Read every value below as a machine-learned estimate of what the stated method would give, not as a calculation or measurement. Some random noise has been added.

Next is the interface between W(110) and B-ended Mo2B(001) (CuAl2 structure) containing N impurities at 6.5e14 cm⁻² (remark: this method has passed no lab check, and failed one on pairs that react), where surrogate r2SCAN+rVV10 puts the work of separation after relaxation at about 3.47 J/m2.
Note on one H atom in an interstitial position at the interface of Mo2C on Si(110) (remark: an idealized interface): dopant segregation energy with surrogate r2SCAN is -1.5 eV.
Going by surrogate HSE06, the binding energy for one Nb atom in place of a host Ge atom and an empty Ge lattice site in adjacent positions in the quartz-type GeO2 lattice (remark: all defects neutral) should be 4.5 eV.
Within the surrogate HSE06 approximation, the defect-defect binding energy for a pair of adjacent defects in LaAlO3 (R-3c) comprising Ba occupying one Al site and the Na-on-Al substitution (remark: all defects neutral) takes the value about -0.27 eV.
When a defect pair in SiGe (F-43m) with substitutional Cd on the Ge site next to the Ca_Si substitutional defect is treated with surrogate HSE06, the neutral-pair binding energy is 1.76 eV.
With surrogate r2SCAN+rVV10, the work of separation (relaxed, with the impurity staying on whichever surface gives the lower energy) for Al(001) on SrVO3(110) (cubic perovskite structure) with an amount of N equivalent to 0.94 ML between them (remark: this method has passed no lab check, and failed one on pairs that react) is about 2.0 J/m².
